Estimates, from a fitted model

Columns: ML-estimated bulk modulus B [GPa]; ML-estimated melting point [kelvin]
TiCrB2Ir1.92Co0.08 = 290 1989
Cr1 Li1 Mo3 O8 (P3m1, No. 156) = 140 1616
Ge0.97Fe0.03N2 = 270 1416
Al1.2Ga0.8O3 = 220 1985
C2/m Lu2VSe4 = 63 1800
Br1 Sb1 Te1 = 23 675
F6 Li2 Si1 = 42 730
B5 Ca2 I1 O9 = 71 1388